Task: estimate the ML-r2SCAN with HSE06 band edges result for Mg incorporated on the B sublattice in Ca3BN3 (space group P63/m) (in the growth that favours it most) (remark: further charges may be stable).
Answer: formation energy at the VBM for charge state +2 1.92 eV